Estimates for ideal, clean interfaces

At the ML-predicted r2SCAN+rVV10 level, MgGeN₂ (010) deposited on Bi₂O₂Se (101) shows a work of separation of 0.8 J/m².
At the ML-predicted r2SCAN+rVV10 level, LiPb (101̄1) deposited on TaRu (110) shows a work of separation of 2.4 J/m².
According to ML-predicted r2SCAN+rVV10, CaZnF₄ (001) deposited on AlGa₃N₄ (010) [wurtzite (11-20)] has a work of separation of 2.3 J/m².
At the ML-predicted r2SCAN+rVV10 level, LaMg (100) deposited on c-BN (100) (remark: this method failed a lab check: work of separation) shows a work of separation of 3.3 J/m².
At the ML-predicted r2SCAN+rVV10 level, SrMg₂Sb₂ (0001) deposited on SrHBr (001) shows a work of separation of 0.3 J/m².
According to ML-predicted r2SCAN+rVV10, Cr₃C (010) deposited on AlInN₂ (100) [wurtzite (11-20)] (remark: this method failed a lab check: work of separation) has a work of separation of 3.6 J/m².
According to ML-predicted r2SCAN+rVV10, GaAs (100) deposited on SiGe (110) has a work of separation of 2.2 J/m².
At the ML-predicted r2SCAN+rVV10 level, Tc (0001) deposited on LaCuO₂ (011̄2) (remark: this method failed a lab check: work of separation) shows a work of separation of 1.8 J/m².
At the ML-predicted r2SCAN+rVV10 level, Fm-3m Ir2P(111) on Pm-3m YB6(111) shows a work of separation of 2.8 J/m².
At the ML-predicted r2SCAN+rVV10 level, Tl₂O (0001) deposited on ZrMo₂O₈ (111̄) shows a work of separation of 0.4 J/m².
According to ML-predicted r2SCAN+rVV10, YZn (110) deposited on Y₂C₃ (110) has a work of separation of 2.1 J/m².
According to ML-predicted r2SCAN+rVV10, HoHg (110) deposited on YB₁₂ (110) has a work of separation of 3.2 J/m².